# Estimates from a network trained on simulations for real and hypothetical materials

When amorphous SiO2/HfO2 with an oxide layer of 75% B and 25% Tc is calculated with ML-DFT (r2SCAN) (remark: a learned potential made the glass; this method failed a lab check; the HfO2 is largely crystalline), the ΔV$_{T}$ is -0.252 V.